ML-r2SCAN predicts that Sn₂BiCs₃O₇ in P6₃/mcm has a bulk modulus B of 79 GPa.

ML-r2SCAN gives Cd₂Ag₃Rb in P6/mmm an estimated electronic band gap of 0.00 eV.

ML-r2SCAN with hybrid band edges gives a film of a-Zr₀.₈B₀.₂O₁.₆₃N₀.₁₈ on ML WS₂ (remark: a learned potential made the glass; this method failed a lab check) a conduction-band offset ΔEc (barrier for electrons) of 1.34 eV.

ML-r2SCAN predicts that amorphous tin aluminum oxynitride (Al/(Sn+Al) = 0.43, N/(N+O) = 0.08) (remark: a learned potential made the glass) has a dielectric constant κ (static) of 13.3.

ML-r2SCAN+rVV10 gives C₁₀H₁₈TcN₂O₈ in P2₁/c an electron effective mass of 26.0 mₑ.

ML-r2SCAN+rVV10 predicts that Al₅CuTeS₇ in P-3m1 has an estimated electronic band gap of 1.00 eV.

ML-r2SCAN gives ZnNb₄Si₃ in P6₃/mmc an electrical resistivity at 300 K of 53 μΩ cm.

ML-r2SCAN gives a (001)-oriented surface of MnZrB in C2/m a WF of 3.53 eV.

ML-r2SCAN predicts that amorphous Al42Zr30Ta28 oxide (remark: a learned potential made the glass) has a dielectric constant κ (static) of 15.7.

ML-DD-RSH-CAM gives a gallium-on-sodium antisite defect in Ga₂Na₄S₅ in P4bm (remark: further charges may be stable) a (0/-1) defect level above the top of the valence band of 3.73 eV.

ML-r2SCAN+rVV10, with PBEsol+U's ε∞ gives NpAc₂Rb₃S₆ in C2/m an εs of 11.5.

ML-r2SCAN+rVV10 with HSE06 band edges gives a silver vacancy in SnAg₂SSe₂ in Cmc2₁ (remark: further charges may be stable) a (0/-1) defect level above the top of the valence band of 0.08 eV.

ML-r2SCAN+rVV10 gives SnRb₄CsP₃ in P2₁/c an isotope-pure κph at T = 300 K, averaged over directions (BTE, r2SCAN) of 0.39 W m-1 K-1.

ML-r2SCAN predicts that La3(TeSe6)(BSe3) in P63 has a shear modulus G of 18.8 GPa.

ML-r2SCAN+rVV10 with HSE06 band edges gives an antimony-on-cesium antisite defect in ordered Cs₂K₀.₅Na₀.₅Sb in P-6m2 (Δμ at the growth limit of lowest defect ΔHf) (remark: further charges may be stable) a defect formation energy E^f for a mid-gap Fermi level of 1.19 eV.

ML-r2SCAN gives the largely disordered La₃Ni/a-Al₂O₃ interface, with 7 O/nm² at the interface (remark: a learned potential made the glass) an unrelaxed interfacial separation energy per unit area of 3.09 J/m^2.